Estimates, from a fitted model

For each compound: ML-estimated formation energy [eV/atom]; ML-estimated shear modulus [GPa]; ML-estimated volume per atom [Å^3]; ML-estimated linear expansion coefficient [×10⁻⁶ K⁻¹]
Sr3Si4 (No. 176): -0.46 28.5 26.5 14.5
gallane: 0.17 7.9 13.24 27.1
GaV2N: -0.79 98 11.67 10.5
Sm5Ga2.7Sn0.3: -0.60 29.9 27.2 13.8
Na4ZrO4 (No. 14): -2.43 30.1 14.63 19.2
Mg3Li: -0.06 18.2 21.9 32.4
CuNbN3: -0.25 60 11.34 8.1
Co3ZnB2: -0.29 117 9.41 10.6
CaSb6: -0.29 17.2 30.2 15.8
In3SnNa5F18: -2.88 18.6 13.51 23.3
Rb2TeBr3.71Cl2.29: -1.27 7.5 33.0 39.1
NaSi3: -0.02 27.0 21.3 14.2
Hf57Se13 (No. 200): -0.59 57 21.0 8.4
Ga14I10: -0.40 10.6 31.3 25.9
CoSi3: -0.19 83 13.42 9.3
Si3As2: -0.12 40.0 20.7 7.9